These calculated values have been blurred a little, so none is exact

Crystal & Space group & System & Theory & Remark & Result \\
\hline
TiO2 & - & Al_i [+3], rutile & approximate r2SCAN & - & migration barrier (along [0 0 1]) 0.17 eV \\
Y2O3 & Ia-3 & N migration by the vacancy mechanism, bixbyite, on O's site, paired with a vacancy of O, charge +1 & approximate r2SCAN & - & kinetic barrier to long-range diffusion (in all three dimensions) 1.56 eV \\
InGaZnO4 & - & interstitial Sb atoms with charge +3, ordered crystalline & approximate r2SCAN & In r2SCAN a form with the displaced host atom further from the guest, or the host further rearranged, lies up to 0.3 eV below the lowest compact form & migration barrier (along [0 1 0]) 1.61 eV \\
bixbyite Sc2O3 & - & Br on interstitial sites in the +1 charge state & approximate HSE06 & - & long-range migration barrier (in all three dimensions) 1.73 eV \\